These calculated values have been blurred a little, so none is exact

| formula | space group | case | theory | remark | result |
|---|---|---|---|---|---|
| h-BN | - | V_B-H_i pair | approximate HSE06 | v_B can rearrange into a lower defect | binding energy (positive if they attract) (Fermi level at the valence band's top) 1.9 eV |
| HfZrO4 | Pc | interstitial H next to interstitial H, an ordered alloy | approximate HSE06 | - | binding energy with the Fermi level at the conduction band's bottom 0.53 eV |
| bixbyite In2O3 | - | Mg on In's site next to Zn on In's site | approximate HSE06 | - | transition level for 0/-2 relative to the VBM 2.4 eV |
| HfO2 | Pca21 | In on Hf's site | approximate HSE06 | the host may rearrange around In_Hf(+1) | CBM-referenced depth of ε(+1/0) 5.81 eV |
| rutile TiO2 | - | vacancy on the titanium site paired with interstitial hydrogen | approximate HSE06 | sensitive to the host's soft mode; the host may rearrange around v_Ti–H_i(+1) | location of ε(+1/-3) above the valence band edge 1.1 eV |
| zinc-blende GaAs | - | complex of one As atom in place of a host Ga atom and one Si atom in place of a host Ga atom at nearest-neighbour separation | approximate HSE06 | the host may rearrange around As_Ga–Si_Ga(-1); at or just beyond a band edge in HSE06 | transition level for +1/-1 relative to the VBM 1.17 eV |
| wurtzite GaN | - | nearest-neighbor pair of a P_N substitution and arsenic at a nitrogen site | approximate HSE06 | - | binding energy at E_F = mid-gap -0.03 eV |
| crystalline InGaZnO4, with Ga and Zn ordered in rows | - | Li on the Zn sublattice paired with the H_i defect at nearest-neighbour distance | approximate HSE06 | - | binding energy (positive if they attract) (Li_Zn(0) + H_i(+1) → Li_Zn–H_i(+1)) 0.2 eV |
| Al | - | substitutional Pd on the Al sublattice diffusing with a Al vacancy, fcc | approximate r2SCAN | - | migration energy (in all three dimensions) 1.01 eV |
| 2H-WS2 | P63/mmc | nearest-neighbour pair of the V_S defect and the Cl-on-S substitution | approximate HSE06 | - | fixed-charge binding energy for Cl_S(+1) + v_S(0) → Cl_S–v_S(+1) 0.12 eV |
| silicon | - | nearest-neighbour pair of C substituting for Si and interstitial N | approximate HSE06 | - | pair binding energy for a Fermi level at mid-gap 1.18 eV |
| alpha-Al2O3 | - | interstitial H beside a missing Al atom | approximate HSE06 | v_Al can rearrange into a lower defect | charge-conserving binding energy for v_Al(-3) + H_i(+1) → v_Al–H_i(-2) 2.84 eV |